ML estimates for possibly hypothetical materials:

an ML model of the study of adsorption in HSE06+D4 (starting from r2SCAN+rVV10's structures) gives a (21-30)-oriented Lu8Te surface in P-62m, No. 189 an E_ads of CO (HSE06+D4) of -3.7 eV.